Formula & Space group & Case & Method & Remark & Result \\
\hline
amorphous SiO2/HfO2 with an oxide layer of 75% Sn and 25% Bi & - & - & ML-DFT-r2SCAN & a learned potential made the glass; this method failed a lab check; the HfO2 is largely crystalline & shift in threshold voltage -0.212 V \\
(ZrO2)0.78(Y2O3)0.201(B2O3)0.018 glass & - & - & ML-r2SCAN+rVV10 & a learned potential made the glass & formation energy -3.71 eV atom⁻¹ \\
intermetallic Nb2BaAl(211) surface & Fm-3m & - & ML-r2SCAN+rVV10 & - & E_vac − E_F 2.70 eV \\
Al2Cr3GaNi2Ir4 & Amm2 & - & ML-DFT-r2SCAN & - & ħω_p 2.11 eV \\
Cd4STe3 & Pmm2 & - & ML-r2SCAN+rVV10 & - & K_0 45.7 GPa \\
single-layer MoSSe (S side down) in contact with Al(100) & - & - & ML-r2SCAN+rVV10 & - & work of separation without relaxation 0.49 J/m2 \\
intermetallic LaNi2Be2 & I4/mmm & - & ML-DFT-r2SCAN & - & ρ(300 K) 23.9 μΩ-cm \\
AgLiSiTe4Zn & I-4 & vacant Li site & ML-DFT-HSE06 & further charges may be stable & (0/-) thermodynamic transition level above the valence band edge 0.08 eV \\
single-layer WSi2N4 in contact with IrO2(110) & - & - & ML-r2SCAN+rVV10 & - & work of separation without relaxation 0.55 J/m2 \\
PtBi on ZnO(10-10) & - & - & ML-DFT-r2SCAN & - & interface energy 1.05 J/m2 \\
MgZnNiF6 (magnesium zinc nickel fluoride) & P-31c & - & ML-r2SCAN+U+rVV10 and HSE06 & - & ε_∞ 2.23 \\
Cl3F13Sr2(010) surface & P-1 & - & ML-DFT-r2SCAN & - & VBM depth below vacuum 8.37 eV \\
Ge24As24Sb21S31 glass & - & - & ML-r2SCAN+rVV10 & a learned potential made the glass & E 30.6 GPa \\
(In2O3)0.728(HfO2)0.246(Ga2O3)0.026 glass & - & - & ML-DFT-r2SCAN & a learned potential made the glass & dielectric constant κ (static) 16.8 \\
(Li2O)0.92(In2O3)0.08 glass & - & - & ML-DFT-r2SCAN & a learned potential made the glass & dielectric constant κ (static) 9.2 \\
InGaAs (In fraction 0.375)/InGaAs (In fraction 0.1875) grown on In0.625Al0.375As(001) & - & - & ML-HSE06 + SOC & this method failed a lab check & conduction band offset ΔE_c (positive if lower in In0.375Ga0.625As) 0.08 eV \\
AlLiO7P2(201) surface & C2 & - & ML-r2SCAN+U & - & VBM depth below vacuum 7.92 eV \\
NbS(PS4) & P3m1 & (10-10) surface & ML-DFT-r2SCAN & - & VBM depth below vacuum 5.67 eV \\
(Y2O3)0.25(ZrO2)0.487(HfO2)0.262 glass & - & - & ML-r2SCAN with HSE06's shift & a learned potential made the glass; this method failed a lab check & estimated band gap energy by the Tauc method 5.28 eV \\
RuAl(110)/MgF2(110) (rutile type) & - & - & ML-r2SCAN+rVV10 with HSE06 band edges & - & Φ_Bn 2.86 eV \\
BaCd15Te4Se15 & P42/nnm & - & ML-r2SCAN+rVV10 & without LO-TO splitting & highest-frequency Γ mode without LO–TO splitting 214 cm^-1 \\
(Nb2O5)0.87(Al2O3)0.13 glass & - & - & ML-r2SCAN+rVV10 & a learned potential made the glass & formation energy -2.87 eV atom⁻¹ \\
intermetallic Ta2WMo & P4/mmm & - & ML-DFT-r2SCAN & - & ħω_p 7.68 eV \\
single-layer PtSe2 in contact with VS2 & - & - & ML-r2SCAN+rVV10 & - & work of separation without relaxation 0.31 J/m2 \\